Machine-learning estimates, not calculations

{"compound": "LaCd (100) [Pm-3m]/SrMg2As2 (0001) [P-3m1] stack", "method": "surrogate r2SCAN+rVV10", "remark": "this method failed a lab check: work of separation", "ideal work of separation [J m-2]": 1.3}